# Predictions of a model fitted to DFT for real and hypothetical materials (not calculations)

ML-r²SCAN predicts that Fe4Ge2Si2Y3 [Immm] has a 550 nm reflectance of 45.6 %.
ML-DD-RSH-CAM gives Sb_Te in AsCuGa2Te2 [I-4m2] (remark: further charges may be stable) a (-1/0) acceptor level below the conduction band of 0.93 eV.